Estimates from a network trained on simulations:

compound	space group	case	theory	remark	transition level ε(0/+) measured from the VBM [eV]
ZnCdHg<sub>2</sub>S<sub>4</sub>	I-42m	La-on-Hg substitution (LaHg)	ML-r²SCAN with HSE06 band edges	further charges may be stable	1.36